Please note that all values here are machine-learned estimates of the indicated method's results, not actual calculations or measurements. Some random noise has been added.

Going by ML-r2SCAN, the relaxed separation work for a layer of Cu(111) on a substrate of LiF(110) (rock salt structure) with 13.4 atoms/nm² of Si sandwiched between them (remark: not checked against measurements) should be 0.4 J/m2.
The relaxed interfacial work of separation that ML-r2SCAN assigns to an interface holding 1.1e15 F atoms per square centimetre between Cu(111) and Ga2O3(100) (β-gallia structure) (remark: not checked against measurements) is about 0.4 J/m².
Evaluating the work of separation (relaxed, with the impurity staying on whichever surface gives the lower energy) for the interface between Mg(0001) and B-ended aluminium diboride-type MgB2(0001) containing 10.5 atoms of Ti per square nanometre (remark: not checked against measurements) with ML-r2SCAN gives 2.69 J/m².
Property: impurity-modified work of separation; system: the Pb(001)/Pd2Si(10-11) (Fe2P structure) stack with Cl impurities at 1.4e15 cm⁻² between the layers (remark: this method has passed no lab check, and failed one on pairs that react); ML-r2SCAN+rVV10 value: 1.4 J/m2.
ML-r2SCAN+rVV10 | rock salt-type NaCl(110) covered first with Cl at 2/3 monolayer coverage and then with Au(001) (remark: this method failed a lab check: a work of adhesion's change between two substrates) | relaxed work of separation (impurity left on the energetically preferred surface) | about 0.5 J/m2
Modelling the Pd(111)/wurtzite-type ZnO(10-10) junction incorporating Mn at 4.0 atoms per nm² (remark: not checked against measurements) with ML-r2SCAN, one finds that the relaxed film-substrate work of separation is about 1.8 J/m2.
ML-r2SCAN+rVV10 puts the interfacial work of separation (both surfaces relaxed, impurity retained by the one that binds it more strongly) for an overlayer of CoAl(110) on rock salt-type MgO(001) with N at a coverage of 1/2 ML at the buried interface (remark: this method failed a lab check: a work of adhesion's change between two substrates) at about 1.47 J/m2.
ML-r2SCAN predicts the relaxed separation work for a film of Cu(111) on rhombohedral MoB2-type MoB2(10-14) with an amount of Ti equivalent to 0.42 ML at the interface (remark: not checked against measurements) to be about 2.7 J/m2.
Based on ML-r2SCAN, the relaxed work of separation (cost per unit area of detaching the film, with the impurity on the more favourable face) for the Ag(111)/rock salt-type VN(001) interface after the addition of 1/2 ML of H (remark: not checked against measurements) is estimated at 0.9 J/m2.
ML-r2SCAN+rVV10 puts the relaxed interfacial work of separation for an overlayer of RuAl(110) on LaAlO3(10-14) (rhombohedral perovskite structure) with N impurities at 1.1e15 cm⁻² at the buried interface (remark: this method failed a lab check: a work of adhesion's change between two substrates) at 1.3 J/m².
ML-r2SCAN predicts the interfacial work of separation for Pt(111) on rutile-type RuO2(110) with 6.4 atoms of Cr per square nanometre between them (remark: not checked against measurements) to be about 1.75 J/m2.
Our ML-r2SCAN estimate of the relaxed adhesion energy (work per area to split the interface, minimized over which surface keeps the impurity) for TiN(001) on Al-ended Ti2AlC(0001) (211 MAX structure) with H at a coverage of 1/2 ML between them (remark: not checked against measurements) is 0.7 J/m².
The short answer is that the ML-r2SCAN interfacial work of separation for the interface between Sb(0001) and ruthenium diboride-type RuB2(110) containing a sheet density of 1.1e15 S atoms per cm² (remark: not checked against measurements) is 0.21 J/m2.
The ML-r2SCAN number for the work of separation (relaxed, with the impurity staying on whichever surface gives the lower energy) of Tl(0001) in contact with ζ-Fe2N-type Mo2C(110) across an interface containing H at an areal density of 3.3 nm^-2 (remark: not checked against measurements) is about 1.5 J/m2.
Question: For an overlayer of Os(0001) on Ga2O3(100) (β-gallia structure) with H at 11.4 atoms per nm² at the buried interface (remark: not checked against measurements), what is the work of adhesion (energy per area to part the interface into relaxed surfaces, leaving the impurity where the energy is lower) in ML-r2SCAN? Answer: about 0.11 J/m².
For Ni(001) on rutile-type RuO2(100) with 7.2 atoms/nm² of S where the two meet (remark: this method has passed no lab check, and failed one on pairs that react), the work of separation (relaxed separated slabs minus the joined interface, per unit area, with the impurity on its preferred side) expected from ML-r2SCAN+rVV10 is 0.6 J/m².
For the Au(001)/rutile-type ZnF2(110) interface with H at an areal density of 13.6 nm^-2 (remark: this method failed a lab check: a work of adhesion's change between two substrates), ML-r2SCAN+rVV10 gives the work of separation after relaxation as about 0.39 J/m2.
